Machine-learning estimates, not calculations

fcc Pt(110)/tetragonal Mo5Ge3(110)
functional: ML-estimated r2SCAN+rVV10
work of separation: 4.5 J/m²

cubic V3Sb(100)/monoclinic TaAs2(10-1)
functional: ML-estimated r2SCAN+rVV10
work of separation: 2.6 J/m²

TiAl(101) on Ca-ended CaTiO3(010) (orthorhombic perovskite structure)
functional: ML-estimated r2SCAN+rVV10
remark: this method failed a lab check: a work of adhesion's change between two substrates
work of separation: 1.1 J/m²

tetragonal CoGa3(001)/zinc-blende AlSb(100)
functional: ML-estimated r2SCAN+rVV10
remark: this method failed a lab check: work of separation
work of separation: 2.1 J/m²

cubic ZrB12(100)/monoclinic Ta2Te3(20-1)
functional: ML-estimated r2SCAN+rVV10
work of separation: 0.6 J/m²

orthorhombic CuSbS2(100)/hexagonal CdSe(11-20)
functional: ML-estimated r2SCAN+rVV10
work of separation: 0.4 J/m²

δ-Ni2Si(001)/hexagonal WC(11-20)
functional: ML-estimated r2SCAN+rVV10
work of separation: 5 J/m²

orthorhombic Nb3B4(001)/trigonal Li2ZrF6(10-11)
functional: ML-estimated r2SCAN+rVV10
remark: this method failed a lab check: work of separation
work of separation: 0.5 J/m²